Approximate values from a learned model for known or invented materials.

Q: What does ML-DFT (r2SCAN) give for YbCu4Cd [F-43m, No. 216]?
A: The A^U is 0.103.

Q: What does ML-r2SCAN+U give for LuMnS3 [Pnma, No. 62]?
A: The A^U is 0.57.

Task: estimate the ML-DFT (r2SCAN) result for Pd4InGe [Pnma, No. 62].
Answer: A^U 1.34

Q: What does ML-DFT (r2SCAN) give for K6AlInAu10 [R-3m, No. 166]?
A: The A^U is 0.62.

Q: What does ML-DFT (r2SCAN) give for Ba2Y2SbRh [P212121, No. 19]?
A: The A^U is 0.43.

Task: estimate the ML-DFT (r2SCAN) result for Sc2Zr4Au3 [C2/m, No. 12].
Answer: A^U 0.93

Q: What does ML-DFT (r2SCAN) give for La2Pd3AuZn4 [P-4m2, No. 115]?
A: The A^U is 3.0.

Q: What does ML-DFT (r2SCAN) give for Ti4GaC2S [P42/mmc, No. 131]?
A: The A^U is 0.041.

Q: What does ML-DFT (r2SCAN) give for TmMn4In [F-43m]?
A: The A^U is 0.154.

Task: estimate the ML-r2SCAN+rVV10 result for Si3H5CdClO2S [P212121, No. 19].
Answer: A^U 0.90

Task: estimate the ML-DFT (r2SCAN) result for CoCuTi2 [P4/mmm, No. 123].
Answer: A^U 0.45

Q: What does ML-DFT (r2SCAN) give for ZnSe2 [P21/m]?
A: The A^U is 1.20.

Q: What does ML-DFT (r2SCAN) give for Sc3Zr2H4 [C2/m]?
A: The A^U is 1.24.

Q: What does ML-DFT (r2SCAN) give for LiCaAlF6 [P-31c]?
A: The A^U is 0.62.

Q: What does ML-DFT (r2SCAN) give for Sr18Ge9Ru2O10 [Pbcm, No. 57]?
A: The A^U is 0.083.

Task: estimate the ML-DFT (r2SCAN) result for ZrPtAg [P-6m2].
Answer: A^U 1.43

Task: estimate the ML-DFT (r2SCAN) result for Be3Al2C3 [P3m1, No. 156].
Answer: A^U 0.146

Task: estimate the ML-DFT (r2SCAN) result for Ta2IrAu [P4/mmm, No. 123].
Answer: A^U 1.13

Q: What does ML-r2SCAN+rVV10 give for Sc4GeSe3 [I4/mmm, No. 139]?
A: The A^U is 0.70.

Q: What does ML-DFT (r2SCAN) give for Ba4Au3 [R-3, No. 148]?
A: The A^U is 0.29.

Task: estimate the ML-r2SCAN+rVV10 result for C5H4N2O3S2 [P1, No. 1].
Answer: A^U 4.6

Task: estimate the ML-DFT (r2SCAN) result for Y2Sc15Ag3Ir10 [P4mm, No. 99].
Answer: A^U 0.29

Q: What does ML-DFT (r2SCAN) give for TiCo2Si2 [I4/mmm, No. 139]?
A: The A^U is 0.211.

Q: What does ML-DFT (r2SCAN) give for Ba3Sr3La2Mg4Zn4 [P4/mmm]?
A: The A^U is 0.51.